{"compound": "glassy Ge51P20Te29", "method": "ML-r²SCAN with HSE06's shift", "remark": "a learned potential made the glass; this method failed a lab check", "predicted Tauc gap energy E_T [eV]": 0.3}
{"compound": "trigonal Si8C6O7", "space_group": "P-31m, No. 162", "method": "ML-r²SCAN", "shear modulus of elasticity [GPa]": 91}
{"compound": "Sc3HIn4", "space_group": "P4/mmm", "method": "ML-r²SCAN", "Drude plasma frequency [eV]": 3.9}
{"compound": "Ba6La3Br3N8", "space_group": "C2221", "method": "ML-r²SCAN+rVV10", "remark": "without LO-TO splitting", "maximum zone-center phonon frequency (no LO-TO splitting) [1/cm]": 1332}
{"compound": "In3SbO6", "space_group": "I213", "method": "ML-HSE", "predicted E_gap [eV]": 2.2}
{"compound": "orthorhombic SrCu4O5", "space_group": "Pmmn, No. 59", "system": "(201) slab", "method": "ML-r²SCAN+U+rVV10", "valence band maximum below the vacuum level [eV]": 4.7}
{"compound": "tetragonal LaCuOS (lanthanum copper oxysulfide)", "space_group": "P4/nmm, No. 129", "system": "Zr_{La} defect", "method": "ML-HSE", "remark": "further charges may be stable", "(0/1-) level relative to the valence band maximum [eV]": 2.0}
{"compound": "glassy TiSiOxNy (Ti:Si = 69:31, O:N = 60:40)", "method": "an ML model of a learned potential", "mass density ρ_m [g/cm^3]": 3.9}
{"compound": "monoclinic LiHSO4 (lithium bisulfate)", "space_group": "P21/c, No. 14", "method": "ML-HSE", "electronic dielectric constant": 2.1}
{"compound": "cubic MgAgZn4", "space_group": "F-43m, No. 216", "method": "ML-r²SCAN", "incompressibility [GPa]": 88}
{"compound": "amorphous Bi75Ni19Ge6 oxide", "method": "ML-r²SCAN+rVV10", "remark": "a learned potential made the glass", "material density [g/cm^3]": 8.0}
{"compound": "glassy P0.64Ti0.36O2.32", "method": "ML-r²SCAN with HSE06's shift", "remark": "a learned potential made the glass; this method failed a lab check", "predicted Tauc gap energy E_T [eV]": 4.2}